crystal	space group	functional	interband ε2 (5 eV)
CGaYb3	No. 221	ML-r2SCAN	5.58
Rh5Ta6	No. 65	ML-r2SCAN	13.4
Al6GaZn8	No. 147	ML-r2SCAN	1.63
BeSn3Zn4Zr2	No. 115	ML-r2SCAN	9.7
AuCu3NiPd7	No. 8	ML-r2SCAN	5.29
Ca3Cl2In2Tl2	No. 215	ML-r2SCAN	4.25
Na3Mg6Zr9Ag2Ge4	Fd-3m	ML-r2SCAN	6.80
HgO12Rh4Sb3	No. 204	ML-r2SCAN	6.69
Be3CaOsSn5Zr	No. 156	ML-r2SCAN	9.9
Pd2W	No. 63	ML-r2SCAN	10.3
CaTi3GaCuTe3	P3	ML-r2SCAN	8.8
GaIr4Si3Y2	No. 115	ML-r2SCAN	7.92
AuHfMoY	No. 51	ML-r2SCAN	8.36
Ga5Ge5Pd2	No. 12	ML-r2SCAN	7.59
Ni5Pt3	No. 156	ML-r2SCAN	5.19
Pd5Ru5Y2	No. 47	ML-r2SCAN	6.57
Au3Si4	No. 12	ML-r2SCAN	7.31
BaCa2Si6	No. 71	ML-r2SCAN	8.30
NbRh3Sn2	No. 74	ML-r2SCAN	10.8
SrMg2Sn2	I4/mmm	ML-r2SCAN	5.09
BaP2Rh4	No. 164	ML-r2SCAN	5.88
Ba2CuCa3	Fmmm	ML-r2SCAN	2.24
Ag5AuGa6Si3V24	No. 12	ML-r2SCAN	8.25
Hf2Rh3Zn	P-3m1	ML-r2SCAN	14.2
RuPdB	P21/m	ML-r2SCAN	8.8
Ir6N5Si	No. 15	ML-r2SCAN	9.1
NiRuZr	No. 40	ML-r2SCAN	11.5
Ag4Mg2Zn3	No. 12	ML-r2SCAN	2.39
FePb2Y	No. 63	ML-r2SCAN	8.21
SrY2	No. 164	ML-r2SCAN	2.58
InFeCuNi2RhAu4	Pmmm	ML-r2SCAN	6.39
Au2C2La4Pd13	No. 65	ML-r2SCAN	7.48